Within ML-r²SCAN, La2NiTa3Ga4 (P-4m2, no. 115) (remark: probably metallic, and in good metals electrons carry most of the heat) is found to have a minimum lattice contribution to the thermal conductivity of 0.64 W/(m·K).